Surrogate-model predictions

We ran ML-predicted r2SCAN+rVV10 on a P42/mnm IrO2(110)/P42/mnm ZnF2(100) junction (remark: this method failed a lab check: work of separation) and found that its work of separation is 0.9 J/m².

We ran ML-predicted r2SCAN+rVV10 on a Fm-3m HfC(100)/I4/m Ga2Te5(101) junction (remark: this method failed a lab check: work of separation) and found that its work of separation is 0.86 J/m².

We ran ML-predicted r2SCAN+rVV10 on a P63/mmc Hf2S(0001)/Pm-3m ScAl3(111) junction and found that its work of separation is 3.2 J/m².

When an I-42d MgSiAs2(110)/I-42d MgGeAs2(110) junction is calculated with ML-predicted r2SCAN+rVV10, the work of separation is 1.51 J/m².

When a Cmcm ScGe(111)/I4/m Ga2Te5(101) junction is calculated with ML-predicted r2SCAN+rVV10 (remark: this method failed a lab check: work of separation), the work of separation is 1.02 J/m².

When a Cmmm BiTi8O7(010)/Pm-3m TaIr3(100) junction is calculated with ML-predicted r2SCAN+rVV10, the work of separation is 3.59 J/m².

We ran ML-predicted r2SCAN+rVV10 on Be(0001)/Mo2C(111) (remark: this method has passed no lab check, and failed one on pairs that react) and found that its work of separation is 3.14 J/m².

We ran ML-predicted r2SCAN+rVV10 on a Pm-3m LiTl(100)/Pna21 ZnSiN2(100) junction (remark: this method failed a lab check: work of separation) and found that its work of separation is 1.8 J/m².

When an Im-3 CoSb3(110)/F-43m HfPdSn(110) junction is calculated with ML-predicted r2SCAN+rVV10, the work of separation is 2.63 J/m².

When Fm-3m Cu(110) on Pnma TiSi(110) is calculated with ML-predicted r2SCAN+rVV10, the work of separation is 3.17 J/m².

When a P63/mmc Ti2AlC(0001)/P42/nmc ZrO2(001) junction is calculated with ML-predicted r2SCAN+rVV10 (remark: this method failed a lab check: work of separation), the work of separation is 3.34 J/m².

When a Fd-3m MgCu2(100)/I4/mcm Ta2Si(101) junction is calculated with ML-predicted r2SCAN+rVV10, the work of separation is 3.19 J/m².

When Fm-3m NiO(100) on Pm-3m BaZrO3(110) is calculated with ML-predicted r2SCAN+rVV10, the work of separation is 0.97 J/m².

We ran ML-predicted r2SCAN+rVV10 on a P6/mmm AlB2(10-11)/P63/mmc Dy(0001) junction and found that its work of separation is 3.35 J/m².

We ran ML-predicted r2SCAN+rVV10 on RuAl(110) on RhSi(110) (FeSi structure) (remark: this method has passed no lab check, and failed one on pairs that react) and found that its work of separation is 3.59 J/m².

When a Fm-3m Ni(111)/P4/mmm MnPt(101) junction is calculated with ML-predicted r2SCAN+rVV10, the work of separation is 3.92 J/m².

We ran ML-predicted r2SCAN+rVV10 on a P2/c InNbO4(010)/R-3 ZnPtF6(01-12) junction and found that its work of separation is 0.89 J/m².

We ran ML-predicted r2SCAN+rVV10 on a P63/mmc RhTe(10-10)/P-3m1 CaI2(0001) junction (remark: this method failed a lab check: work of separation) and found that its work of separation is 0.22 J/m².

When a P4/nmm BiOCl(001)/Fm-3m RbBr(100) junction is calculated with ML-predicted r2SCAN+rVV10, the work of separation is 0.17 J/m².

When a P63/mmc MoS2(0001)/Fm-3m RbH(100) junction is calculated with ML-predicted r2SCAN+rVV10, the work of separation is 0.31 J/m².

When a P4/mmm PdHg(110)/Cmcm YSi(111) junction is calculated with ML-predicted r2SCAN+rVV10, the work of separation is 2.11 J/m².

We ran ML-predicted r2SCAN+rVV10 on a Pnma ZrPtGe(001)/P-6m2 WC(11-20) junction and found that its work of separation is 3.59 J/m².

We ran ML-predicted r2SCAN+rVV10 on La(111)/WC-terminated W2C(110) (remark: this method has passed no lab check, and failed one on pairs that react) and found that its work of separation is 3.61 J/m².

We ran ML-predicted r2SCAN+rVV10 on a Pbcn Mo2C(010)/Pnnm CrB4(100) junction and found that its work of separation is 5.69 J/m².